Formula, Method, Interface spacing [Å]
Be (0001)/Ti2N (111) interface, ML-r2SCAN+rVV10, 1.98
Tl (0001)/NbO (110) interface, ML-r2SCAN+rVV10, 2.13
Ir (111)/C-terminated MoC (0001) interface, ML-r2SCAN+rVV10, 1.52
Co (0001)/MoN (0001) interface, ML-r2SCAN+rVV10, 1.16
Ag(001) on YAlO3(010) (orthorhombic perovskite structure), ML-r2SCAN+rVV10, 1.72
Au (111)/K-terminated KMgF3 (001) interface, ML-r2SCAN+rVV10, 3.18
Pb (111)/VC (110) interface, ML-r2SCAN+rVV10, 2.18
Al (001)/Y2O3 (110) interface, ML-r2SCAN+rVV10, 2.15
AgMg (110)/BeO (11−20) interface, ML-r2SCAN+rVV10, 2.33
Mo (110)/BaO-terminated BaZrO3 (001) interface, ML-r2SCAN+rVV10, 2.49
Sr (111)/OsB2 (110) interface, ML-r2SCAN+rVV10, 2.13
CuAu (101)/SrO (001) interface, ML-r2SCAN+rVV10, 2.61
Os (0001)/B-terminated ReB2 (0001) interface, ML-r2SCAN+rVV10, 1.75
Ag (111)/SrSnO3 (001) interface, ML-r2SCAN+rVV10, 1.91
Ce (001)/SnO2-terminated BaSnO3 (001) interface, ML-r2SCAN+rVV10, 1.71
Rh(111) on VC(110) (rock salt structure), ML-r2SCAN+rVV10, 1.68
Al3Sc (111)/TaN-terminated Ta2N (−12−11) interface, ML-r2SCAN+rVV10, 2.22
Mo (110)/zinc blende-structured SiC (110) interface, ML-r2SCAN+rVV10, 1.90
Bi (0001)/B-terminated TaB2 (0001) interface, ML-r2SCAN+rVV10, 2.56
Mo (110)/CaMoO4 (112) interface, ML-r2SCAN+rVV10, 1.25
Cu(001) on ScN(001) (rock salt structure), ML-r2SCAN+rVV10, 2.25
Ru(0001) on Y-ended YB2(0001) (aluminium diboride structure), ML-r2SCAN+rVV10, 2.56
In(101) on SrF2(110) (fluorite structure), ML-r2SCAN+rVV10, 2.86
In(101) on Pd2Si(11−21) (Fe2P structure), ML-r2SCAN+rVV10, 2.05
Al (111)/Mo5Si3 (101) interface, ML-r2SCAN+rVV10, 1.73
Pd(111) on WO3(−101) (monoclinic tungsten trioxide structure), ML-r2SCAN+rVV10, 1.80
Pt (001)/MoN (10−11) interface, ML-r2SCAN+rVV10, 1.88
Os (0001)/IrO2 (101) interface, ML-r2SCAN+rVV10, 1.71
Rh(001) on CaTiO3(100) (orthorhombic perovskite structure), ML-r2SCAN+rVV10, 1.65
Nb (110)/Nb2O5 (111) interface, ML-r2SCAN+rVV10, 1.12
Ga (010)/Mo-terminated MoB2 (0001) interface, ML-r2SCAN+rVV10, 2.07
In(101) on HfN(110) (rock salt structure), ML-r2SCAN+rVV10, 2.41